Properties predicted by machine learning for real and hypothetical materials.

Formula & Symmetry & System & Method & Remark & Result \\
\hline
Sr5Ti3Si2O10F10 & C2/c & - & ML-r²SCANh & - & clamped-ion dielectric permittivity ε(∞) 3.05 \\
In2IrSr & Cmcm, #63 & neutral missing In atom, In-rich growth conditions & ML-DFT-r2SCAN & - & energy of formation 2.00 eV \\
HfMg2Te4 & Cmmm, #65 & (011) face, from the bulk band edges & ML-DFT-HSE06 & - & E_vac − E_VBM 5.48 eV \\
SiU6 & R-3m, #166 & (10-14) face & ML-DFT-r2SCAN & - & surface energy 1.87 J m⁻² \\
Ag4BaO9Y2 & C2/c, #15 & - & ML-r²SCAN and HSE06 & - & static relative permittivity 14.9 \\
Pd in Ti at 400 K & - & - & ML-DFT-r2SCAN & - & grain boundary segregation free energy -0.33 eV \\
HfLi16Te24Th6Zr & C2/c, #15 & - & ML-DFT-HSE06 & - & clamped-ion dielectric permittivity ε(∞) 7.36 \\
interface of Y0.5Bi0.5ScO3 with PbSnO3 grown on SrTiO3(001) & - & - & an ML model of a dielectric-dependent hybrid with spin–orbit coupling & this method failed a lab check & Ec(PbSnO3) - Ec(Y0.5Bi0.5ScO3) -1.42 eV \\
N3Tc4Ti & P63/mmc, #194 & - & ML-DFT-r2SCAN & - & G 178 GPa \\
amorphous Si75P14Y6B5 oxide & - & - & ML-r²SCAN+rVV10 & a learned potential made the glass & Young's modulus E 61 GPa \\
I8K6Mg & Fm-3m, #225 & - & ML-DFT-r2SCAN & - & G 6.0 GPa \\
interface of AlP0.875Sb0.125 with In0.5625Al0.4375P grown on GaAs(001) & - & - & ML-HSE06 with spin–orbit coupling & this method failed a lab check & Ec(In0.5625Al0.4375P) - Ec(AlP0.875Sb0.125) 0.43 eV \\